Calculated results with some random noise added

Within approximate HSE, the Sc-Sr pair ($\mathrm{Sc_{Hf}}$–$\mathrm{Sr_{Hf}}$) in polar orthorhombic HfO$_2$ (Pca2$_1$) (remark: the host may rearrange around Sc_Hf–Sr_Hf(+1); the host may rearrange around Sr_Hf(+1)) is found to have a binding energy (positive if they attract) (Sc_Hf(0) + Sr_Hf(+1) → Sc_Hf–Sr_Hf(+1)) of 0.82 eV.

The B-vacancy pair ($\mathrm{B_{Si}}$–$\mathrm{Vac_{C}}$) in 4H-SiC (P6$_3$mc) was studied in approximate HSE, where its binding energy (positive if they attract) (B_Si(-1) + v_C(+1) → B_Si–v_C(0)) equals 1.94 eV.